Approximate values from a learned model for possibly hypothetical materials (not first-principles results):

Formula  Symmetry  Theory  Abbe number
IrPbBa<sub>2</sub>O<sub>6</sub>  C2/m  ML-r2SCAN shifted to the HSE06 gap  7.5
RbB<sub>7</sub>O<sub>12</sub>H<sub>2</sub>  P4/mnc  ML-r2SCAN shifted to the HSE06 gap  89
TlRb<sub>4</sub>Br<sub>5</sub>  I4/m  ML-r2SCAN shifted to the HSE06 gap with spin–orbit coupling  21.1
cesium calcium fluoride  Pm-3m  ML-r2SCAN shifted to the HSE06 gap  92
AgFrF<sub>4</sub>  P4/mbm  ML-r2SCAN shifted to the HSE06 gap  19.3
FeCa<sub>2</sub>As<sub>2</sub>O<sub>6</sub>  C2/m  ML-r2SCAN+U shifted to the HSE06 gap  22.3
Sr<sub>3</sub>Ga<sub>3</sub>Na<sub>4</sub>O<sub>12</sub>Cl  P-43n  ML-r2SCAN shifted to the HSE06 gap  43.4
CuZn<sub>3</sub>Ba<sub>4</sub>Te<sub>4</sub>N<sub>2</sub>O<sub>15</sub>  P1  ML-r2SCAN shifted to the HSE06 gap  17.0
TiFe<sub>3</sub>Bi<sub>3</sub>BaO<sub>12</sub>  R3  ML-r2SCAN+U shifted to the HSE06 gap  16.2
NaSr6O6F  R-3  ML-r2SCAN shifted to the HSE06 gap  38.8
AlInF<sub>6</sub>  C2/m  ML-r2SCAN+rVV10 shifted to the HSE06 gap  94
KSbGe<sub>2</sub>S<sub>6</sub>  P2<sub>1</sub>  ML-r2SCAN shifted to the HSE06 gap  10.3